Approximate values: calculated results with some random noise added.

Applied to a B<sub>Be</sub>-F<sub>O</sub> pair in wurtzite beryllia (#186) (remark: B_Be–F_O can rearrange into a lower defect), approximate PBE0 gives the (2+/+) thermodynamic transition level above the valence band edge as about 6.58 eV.
With the approximate DFT-r2SCAN functional, the (2−/4−) thermodynamic transition level above the valence band edge for a Zr<sub>Hf</sub>-V<sub>Hf</sub> pair in polar orthorhombic hafnium dioxide (#29) (remark: Zr_Hf–v_Hf(-4) may not be converged; Zr_Hf–v_Hf can rearrange into a lower defect) works out to about 1.00 eV.
Result for a V<sub>C</sub> center in cubic diamond (carbon), approximate DFT-r2SCAN level, (−/2−) thermodynamic transition level above the valence band edge: about 4.76 eV.
The approximate DFT-HSE06 number for the (3+/2+) thermodynamic transition level above the valence band edge of a C<sub>O</sub>-La<sub>Hf</sub> pair in monoclinic hafnium dioxide (#14) is 3.14 eV.
Within the approximate PBE0 approximation, the (+/0) thermodynamic transition level above the valence band edge for a Ca<sub>Al</sub>-Cu<sub>i</sub> pair in alpha-aluminium oxide (#167) takes the value about 3.6 eV.
Approximate DFT-HSE06 puts the (2+/+) thermodynamic transition level above the valence band edge for a Hf<sub>In</sub>-V<sub>Ga</sub> pair in monoclinic InGaZnO<sub>4</sub> (indium gallium zinc oxide) (#10, ordered alloy) (remark: Hf_In–v_Ga(+2) can rearrange into a lower defect; the host may rearrange around Hf_In–v_Ga(+2); the host may rearrange around Hf_In–v_Ga(+1); Hf_In–v_Ga can rearrange into a lower defect) at 0.7 eV.
For a B<sub>Si</sub>-V<sub>C</sub> pair in 4H-carborundum, we find the approximate DFT-r2SCAN (0/−) thermodynamic transition level above the valence band edge to be 2.80 eV.
Our approximate PBE0 estimate of the (0/−) thermodynamic transition level above the valence band edge for a Ca<sub>Y</sub>-Hf<sub>Y</sub> pair in cubic yttrium(III) oxide (#206) is 5.66 eV.
The (+/0) thermodynamic transition level above the valence band edge that approximate DFT-r2SCAN assigns to a Li<sub>Al</sub>-Mg<sub>Al</sub> pair in AlN (aluminium nitride) is 0.0 eV.
Approximate PBE0 (4+/2+) thermodynamic transition level above the valence band edge for Cl on O's site next to N on O's site in β-Ga2O3 (C2/m) (remark: Cl_O–N_O(+4) may not be converged): about 1.2 eV.
The value we adopt for the approximate PBE0 (2+/0) thermodynamic transition level above the valence band edge of a N<sub>O</sub> center in c-indium sesquioxide is 2.20 eV.
